Q: What does ML-r2SCAN give for a neutral Ga-site vacancy (V_Ga) in manganese gallium nitride (Pm-3m) (Ga-rich growth conditions)?
A: The formation energy E_f is 1.69 eV.

Task: estimate the ML-r2SCAN+rVV10 result for a neutral Mo vacancy in Mo3Se3I (R-3) (Mo-rich).
Answer: formation energy E_f 2.37 eV

Task: estimate the ML-r2SCAN result for a neutral O-site vacancy (V_O) in cadmium stannate (Imma) (O-rich growth conditions).
Answer: formation energy E_f 3.43 eV

Task: estimate the ML-r2SCAN+rVV10 result for a neutral Se vacancy in MgHg2Se3 (Cc) (Se-rich).
Answer: formation energy E_f 1.84 eV

Q: What does ML-r2SCAN+rVV10 give for a neutral Ti vacancy in TiO2 (P-3m1) (Ti-rich)?
A: The formation energy E_f is 13.45 eV.

Q: What does ML-r2SCAN give for a neutral P vacancy in Cd2Ge2AsP3 (Pc) (P-rich)?
A: The formation energy E_f is 2.08 eV.

Q: What does ML-r2SCAN give for a neutral Pd-site vacancy (V_Pd) in SrPdAgAs2 (P4/nmm) (Pd-rich growth conditions)?
A: The formation energy E_f is 1.25 eV.

Task: estimate the ML-r2SCAN result for a neutral Mo-site vacancy (V_Mo) in TiMoTc2 (Fm-3m) (Mo-rich growth conditions).
Answer: formation energy E_f 3.37 eV

Task: estimate the ML-r2SCAN result for a neutral Hf vacancy in HfNb4C4 (I4/m) (Hf-rich).
Answer: formation energy E_f 4.93 eV

Q: What does ML-r2SCAN give for a neutral N vacancy in Ta2MoN5 (P-1) (N-rich)?
A: The formation energy E_f is 1.47 eV.

Q: What does ML-r2SCAN give for a neutral Al-site vacancy (V_Al) in Sc3MnAl3Si2 (P-62m) (Al-rich growth conditions)?
A: The formation energy E_f is 2.07 eV.

Q: What does ML-r2SCAN give for a neutral Zn-site vacancy (V_Zn) in BaZnP2Se6 (P-1) (Zn-rich growth conditions)?
A: The formation energy E_f is 2.69 eV.

Task: estimate the ML-r2SCAN+rVV10 result for a neutral O-site vacancy (V_O) in SbCrO4 (I4_1md) (O-rich growth conditions).
Answer: formation energy E_f 4.00 eV

Q: What does ML-r2SCAN give for a neutral As-site vacancy (V_As) in SrCu2SbAs (P4/nmm) (As-rich growth conditions)?
A: The formation energy E_f is 1.35 eV.

Q: What does ML-r2SCAN give for a neutral Si-site vacancy (V_Si) in Ni2Si3 (P6_3/mmc) (Si-rich growth conditions)?
A: The formation energy E_f is 1.58 eV.

Task: estimate the ML-r2SCAN result for a neutral Zr-site vacancy (V_Zr) in Mg2ZrO4 (Imma) (Zr-rich growth conditions).
Answer: formation energy E_f 16.04 eV

Q: What does ML-r2SCAN give for a neutral Y-site vacancy (V_Y) in La2YB10O19 (C2) (Y-rich growth conditions)?
A: The formation energy E_f is 2.58 eV.

Task: estimate the ML-r2SCAN+rVV10 result for a neutral Si-site vacancy (V_Si) in Tl2SiTe (I-42d) (Si-rich growth conditions).
Answer: formation energy E_f 0.62 eV

Task: estimate the ML-r2SCAN+rVV10 result for a neutral As-site vacancy (V_As) in AlGaAsP (Fmm2) (As-rich growth conditions).
Answer: formation energy E_f 4.15 eV

Task: estimate the ML-r2SCAN result for a neutral N-site vacancy (V_N) in ZrTiInGaN4 (Fd-3m) (N-rich growth conditions).
Answer: formation energy E_f 0.69 eV

Task: estimate the ML-r2SCAN result for a neutral Al-site vacancy (V_Al) in BaCu2Al9 (I4_1/amd) (Al-rich growth conditions).
Answer: formation energy E_f 0.12 eV

Q: What does ML-r2SCAN+U give for a neutral Hf-site vacancy (v_Hf) in Hf3V4O16 (I-42d) (Hf-rich growth conditions)?
A: The formation energy E_f is 15.85 eV.

Q: What does ML-r2SCAN give for a neutral U-site vacancy (V_U) in Ca2MgUO6 (Fm-3m) (U-rich growth conditions)?
A: The formation energy E_f is 15.90 eV.

Q: What does ML-r2SCAN give for a neutral N-site vacancy (V_N) in diniobium nitride (P-31m) (N-rich growth conditions)?
A: The formation energy E_f is 3.57 eV.